# Values estimated by a neural network for known or invented materials (not first-principles results)

Calculations on DyFeO3 (space group Pnma) with ML-r2SCAN+U yield a largest gap in the vibrational density of states (VDOS) of 30 cm^-1.
Calculations on SrYZr6Pd4 (space group #191) with ML-r2SCAN yield an absorption cross section per unit volume of a small sphere in water from 400 to 700 nm of 18.6 μm²/μm³.